Estimates, from a fitted model

For each compound: ML-estimated mean atomic volume [Å³ per atom]; ML-estimated energy of formation [eV per atom]
LaO₀.₃H₀.₇BiUTe: 26.3 -1.3
Pr₂SiTe₀.₂₅U₀.₇₅O₄: 16.40 -3.2
P2/m Np2PuScAs4: 23.5 -1.3
Zr₄URb₂O₁₂: 15.08 -3.4
U₄Si₅Ag₇: 18.93 -0.24
ThTlNaSe3: 29.5 -1.4
CeThTe: 31.3 -1.1
YU (Pm3̄m, #221): 27.6 0.03
I4/mmm U4Re3O4: 15.37 -1.8
PtUO4: 13.46 -2.3
UP₆N₁₂: 11.72 -0.59
Ni₇U₂: 13.65 -0.28
PuTl₂CsS₇: 27.8 -0.9
KUAgSe3: 27.3 -1.2
NaUSe₂: 25.8 -1.6
AmAlO₃: 10.61 -3.5
CoThS₃: 19.43 -1.5
UH10C2S7: 14.62 -0.43
Ag₄UGeTeSe₂: 22.9 -0.47